Machine-learning estimates for known or invented materials (not first-principles results)

Formula, Space group, Method, ρ × λ (worst axis) [×10⁻¹⁶ Ω m²]
V3Co3Ge2, P-6, ML-DFT-r2SCAN, 43
Ca8IrSnAu2, P2/m, ML-DFT-r2SCAN, 51
K8Ba16PdPt7, Pma2, ML-r2SCAN+rVV10, 89
Co2InSc3, P4/mmm, ML-DFT-r2SCAN, 34
GaHf6In, P4/mmm, ML-DFT-r2SCAN, 18
Ba5Si2Bi, I4/mcm, ML-DFT-r2SCAN, 723
B5In9O5, P4/n, ML-r2SCAN+rVV10, 116
AgBLa2, P2_1/m, ML-DFT-r2SCAN, 30
Au3Ba3Mg4Pd2V4Zr8, R-3m, ML-DFT-r2SCAN, 79
AuBCr2GeTa2, P1, ML-DFT-r2SCAN, 57
Au3Gd, R-3m, ML-DFT-r2SCAN, 20
Cu6LaV4, P-6m2, ML-DFT-r2SCAN, 36
Al2Y7, P-31m, ML-DFT-r2SCAN, 53
Ge3Pd2Ta3, Pmm2, ML-DFT-r2SCAN, 36
Y2VPd, P4/mmm, ML-DFT-r2SCAN, 35
AlGa3Sr2, Fmmm, ML-DFT-r2SCAN, 37
Ni3Zn, Pmmm, ML-DFT-r2SCAN, 11
AuHfRhSc, P-3m1, ML-DFT-r2SCAN, 18
TaAuNi, I4mm, ML-DFT-r2SCAN, 26
Y6PdN2, P-62m, ML-r2SCAN+rVV10, 69
CsGa6Ge8La4Rh2, P4/m, ML-DFT-r2SCAN, 78
Cu3RuSc4, P4/mmm, ML-DFT-r2SCAN, 12
Ca2InRu, Pmma, ML-DFT-r2SCAN, 26
Ca12MgZn5, Immm, ML-DFT-r2SCAN, 32